SnAsH28Se25NO9 in P1, triclinic | ML-r2SCAN+rVV10 shifted to the HSE06 gap | birefringence at long wavelengths 0.14
HClO2 in Cmcm | ML-r2SCAN shifted to the HSE06 gap | birefringence at long wavelengths 0.3
Mg7Sc4MnSe3S11 in R3m, rhombohedral | ML-r2SCAN shifted to the HSE06 gap | birefringence at long wavelengths 0.04
Tl2Cd2TeCl9 in Pnma | ML-r2SCAN shifted to the HSE06 gap | birefringence at long wavelengths 0.07
CaBe3O4 in P-62c, hexagonal | ML-r2SCAN shifted to the HSE06 gap | birefringence at long wavelengths 0.013
BaCrTeO6 in P312, trigonal | ML-r2SCAN shifted to the HSE06 gap | birefringence at long wavelengths 0.12
V3CoMoBr2O7 in P-1 | ML-r2SCAN+U+rVV10 shifted to the HSE06 gap | birefringence at long wavelengths 0.3
SrLaBi2S6 in P21/c | ML-r2SCAN+rVV10 shifted to the HSE06 gap | birefringence at long wavelengths 0.25
C10H8HgN6Te2 in P21/c, monoclinic | ML-r2SCAN+rVV10 shifted to the HSE06 gap | birefringence at long wavelengths 0.3
C10H8Br2Cl2CuN2 in P21/c, monoclinic | ML-r2SCAN+rVV10 shifted to the HSE06 gap | birefringence at long wavelengths 0.23
LaRuO4F in C2/m, monoclinic | ML-r2SCAN shifted to the HSE06 gap | birefringence at long wavelengths 0.12
K2VSbSe2S3 in Pnma, orthorhombic | ML-r2SCAN+rVV10 shifted to the HSE06 gap | birefringence at long wavelengths 0.26
C10H8Cl2GeN2 in Pban, orthorhombic | ML-r2SCAN+rVV10 shifted to the HSE06 gap | birefringence at long wavelengths 0.4
Y3Ti2O6Cl5 in C2/m | ML-r2SCAN shifted to the HSE06 gap | birefringence at long wavelengths 0.07
AgYTi2O6 in C2/c, monoclinic | ML-r2SCAN shifted to the HSE06 gap | birefringence at long wavelengths 0.07
PbHg2HfO6 in R3 | ML-r2SCAN shifted to the HSE06 gap | birefringence at long wavelengths 0.06